Output of a DFT surrogate for known or invented materials (not calculations)

| Crystal | Symmetry | Theory | Hole density of states mass [m_e] |
|---|---|---|---|
| SiSnSe3 | C2/m | ML-r²SCAN+rVV10 | 1.47 |
| Fr$_2$KGdBr$_6$ | Fm$\bar{3}$m | ML-r²SCAN+rVV10 | 7.0 |
| CdInFe$_3$Os$_3$O$_{15}$ | P$\bar{1}$ | ML-r²SCAN+U | 4.8 |
| CsRb$_3$Th$_2$Ag$_4$Te$_8$ | Cccm | ML-r²SCAN+rVV10 | 0.91 |
| K$_2$ZrMoN$_4$ | I$\bar{4}$ | ML-r2SCAN meta-GGA | 3.27 |
| Ca2CeUO6 | Fm-3m | ML-r²SCAN+U | 21.5 |
| SrCa$_3$La$_2$Nb$_2$O$_{12}$ | P1 | ML-r2SCAN meta-GGA | 9.3 |
| Sb$_3$MnO$_7$ | Pm | ML-r²SCAN+U | 5.4 |